Surrogate-model predictions for materials that may not exist (not first-principles results):

ML-DFT-HSE06 run on KHo2CuO4 [P-3m1, #164] finished: optical permittivity ε_opt = 3.63
ML-DFT-HSE06 run on Cs8SiGeO8 [Pn-3, #201] finished: optical permittivity ε_opt = 2.88
ML-DFT-r2SCAN run on CsLaSn [Pnma, #62] finished: optical permittivity ε_opt = 12.1
ML-DFT-HSE06 run on NaLi8NSe3 [Pm-3m, #221] finished: optical permittivity ε_opt = 4.31